C₄LuRu₄ (space group I4₁/acd) / ML-DFT-r2SCAN / states at the Fermi level 0.482 per eV per atom
AcAg₂GaSe₄ (space group R-3) / ML-r2SCAN+rVV10 / Young's modulus 46.8 GPa
C₉Hf₆S₁₃Ti₁₂Tm₆ (space group C2/c) / ML-DFT-r2SCAN / vibrational free energy (100 K) 50.5 meV/atom
Ca16Mn3Al32Zn21Au8 (space group P4mm) / ML-DFT-r2SCAN / width of hyperbolic range 0.000 eV
LaMg₇Pd₅ (space group Imm2) / ML-DFT-r2SCAN / colour CIELAB (L*) 83.8
Sr2SmNi2GaO7 (space group Ima2) / ML-r2SCAN shifted to the HSE06 gap / direct absorption at 589 nm 0.0 per μm
Cs₄PtSb₂ (space group R-3m) / ML-r2SCAN+rVV10 / electron mass (in the ab plane) 1.29 m_e
Li2AlSbS4 (space group I-4) / ML-r2SCAN+rVV10 / distance to the next conduction band 0.69 eV